Learned estimates of DFT results (not calculations):

Calculations on CoNi₁₄Pd (space group #38) with ML-r²SCAN yield a plasma frequency of 5.64 eV. Calculations on potassium hexafluoroniobate(V) (KNbF₆) (space group #148) with ML-GW (G0W0@r2SCAN) yield a predicted band gap of 10.44 eV. Calculations on C₁₇H₁₈N₂OS(001) surface (space group #2) with ML-r2SCAN+U yield an ionization potential of 5.06 eV. Calculations on non-crystalline GeAsSeS (atomic ratio Ge:As:Se:S = 9:16:54:21) with an ML model of a learned potential yield a density of 3.68 g/cm³.